Estimates for ideal, clean interfaces

* tetragonal CrO2(100) on a cubic GaN(110) substrate: estimated r2SCAN+rVV10 (remark: this method failed a lab check: work of separation) separation work 1.13 J/m2
* L12 Ni3Si(110) on a monoclinic Te2O5(001) substrate: estimated r2SCAN+rVV10 (remark: this method failed a lab check: work of separation) separation work 1.68 J/m2
* orthorhombic AuSn4(010) on a rutile-type IrO2(100) substrate: estimated r2SCAN+rVV10 separation work 1.99 J/m2
* C2/m Hf2Te(001) on P-43m Cu3VS4(100): estimated r2SCAN+rVV10 (remark: this method failed a lab check: work of separation) separation work 1.13 J/m2
* Pd(111) on an YSi(010) substrate: estimated r2SCAN+rVV10 (remark: this method has passed no lab check, and failed one on pairs that react) ideal work of separation (W_sep) 3.59 J/m2
* Rh(111) on a HfSi2(111) substrate: estimated r2SCAN+rVV10 (remark: this method has passed no lab check, and failed one on pairs that react) ideal work of separation (W_sep) 4.93 J/m2
* cubic SrMg(100) on a hexagonal BeO(10-10) substrate: estimated r2SCAN+rVV10 (remark: this method failed a lab check: work of separation) separation work 0.96 J/m2
* B2 SmRh(110) on a rhombohedral Y2C(10-14) substrate: estimated r2SCAN+rVV10 separation work 2.19 J/m2
* Pb(111) on B-ended W2B(001) (CuAl2 structure): estimated r2SCAN+rVV10 (remark: this method has passed no lab check, and failed one on pairs that react) ideal work of separation (W_sep) 1.43 J/m2
* cubic ThN(100) on a CrSi2-type NbGe2(0001) substrate: estimated r2SCAN+rVV10 separation work 2.42 J/m2
* Sc(0001) on a Mo-terminated Mo3Si(001) substrate: estimated r2SCAN+rVV10 (remark: this method has passed no lab check, and failed one on pairs that react) ideal work of separation (W_sep) 3.56 J/m2
* monoclinic Ni3Sn4(20-1) on a hexagonal YSi2(11-20) substrate: estimated r2SCAN+rVV10 separation work 2 J/m2
* CrSi2-type NbGe2(10-10) on a tetragonal ZnCN2(110) substrate: estimated r2SCAN+rVV10 (remark: this method failed a lab check: work of separation) separation work 1.13 J/m2
* cubic SrTl(110) on an orthorhombic V3B4(001) substrate: estimated r2SCAN+rVV10 separation work 2.25 J/m2
* rhombohedral SrSn2As2(0001) on an orthorhombic PdF4(100) substrate: estimated r2SCAN+rVV10 (remark: this method failed a lab check: work of separation) separation work 3.09 J/m2
* cubic TbHg(100) on a rhombohedral ZnTiO3(0001) substrate: estimated r2SCAN+rVV10 (remark: this method failed a lab check: work of separation) separation work 2.71 J/m2